Surrogate-model predictions for possibly hypothetical materials (not simulated directly).

When radium iodide in P3̄m1 is calculated with ML-r²SCAN+rVV10, the conduction-band effective mass is 0.53 m0.
When Zn2PtO4 in P-3 is calculated with ML-r2SCAN, the predicted energy gap is 1.76 eV.
We ran ML-r²SCAN and r²SCAN+rVV10 on silver gallium sulfide in Fd3̄m and found that its ε_∞ is 9.9.
We ran ML-HSE06 on Zr₂Ca₂C₃ in C2/m and found that its predicted energy gap is 0.00 eV.
We ran ML-r²SCAN+rVV10 with HSE06 band edges on R-3m RbErO2(0001) on Pm-3m Ca3SnO(100) (remark: 4f levels left out) and found that its ΔE_v (RbErO₂ relative to Ca₃SnO) is -1.01 eV.
When SrCaTh2B4O12 in R-3 is calculated with ML-PBE0, the static ε_r is 12.8.
When Bi₃AsSe₃ in P2₁/m is calculated with ML-HSE06, the predicted energy gap is 0.52 eV.
When an Ir₂CaB₂(010) slab in Pnnm is calculated with ML-BEEF-vdW, on RPBE's structures, the BEEF-vdW hydrogen adsorption energy E_ads is -0.68 eV.